Predictions of a model fitted to DFT (not first-principles results).

When amorphous Hf2La2O7 on InGaAs2 is calculated with ML-r2SCAN with hybrid band edges (remark: a learned potential made the glass; this method failed a lab check), the electron injection barrier is 2.89 eV.
When Na2S·5H2O (space group Cmcm) is calculated with ML-r2SCAN+rVV10 (remark: without LO-TO splitting), the highest optical phonon frequency at Γ is 3701 cm^-1.
We ran ML-r2SCAN+U on Ni7P6Se12S12 (space group P-1) and found that its estimated bandgap is 0.80 eV.
When amorphous HfO2 with a crystalline AlOs overlayer, with 4.5 interfacial O atoms per nm² is calculated with ML-r2SCAN (remark: a learned potential made the glass), the work of separation W_sep without relaxation is 3.09 J/m^2.
We ran ML-r2SCAN on amorphous Al68Mo32 oxide (remark: a learned potential made the glass) and found that its DC dielectric constant is 10.4.
When Co68Fe18B14 glass is calculated with ML-r2SCAN (remark: a learned potential made the glass; the modulus is about 15% above a fully relaxed glass's), the modulus of elasticity is 167 GPa.
When Fe2Sb3Ga(PO4)6 (space group P1) is calculated with ML-HSE06, the estimated bandgap is 2.98 eV.
When amorphous Al2O3 with a Ta3Zr overlayer is calculated with ML-r2SCAN (remark: a learned potential made the glass), the work of separation W_sep without relaxation is 3.30 J/m^2.
We ran an ML model of a dielectric-dependent hybrid with spin–orbit coupling on β-AlGaO3/β-In0.25Ga1.75O3 on β-Al1.5In0.25Ga0.25O3(010) (remark: this method failed a lab check) and found that its VBM of β-AlGaO3 relative to β-In0.25Ga1.75O3 is -0.02 eV.
When ScPd6Sn4 (space group P-6m2) is calculated with ML-r2SCAN, the estimated bandgap is 0.00 eV.
When a dilute Ir impurity in arsenic (space group R-3m) is calculated with ML-r2SCAN+rVV10, the solution energy referenced to the solute's elemental chemical potential is 0.51 eV.
When a (112)-oriented surface of CaLuMo2Mg2 (space group P-4m2) is calculated with ML-r2SCAN, the WF is 3.35 eV.
When a film of ReO3 on β-Ga2O3(100) is calculated with ML-r2SCAN, the interfacial energy γ is 0.85 J/m^2.
We ran ML-r2SCAN on CoCuZnGa (space group P4mm) and found that its plasma frequency is 5.29 eV.
When Sc6Pt5Sn (space group P2/m) is calculated with ML-r2SCAN, the plasma frequency is 4.36 eV.
When the (210) surface of Au2Na3 (space group P4132) is calculated with ML-r2SCAN, the surface energy per unit area is 0.42 J/m^2.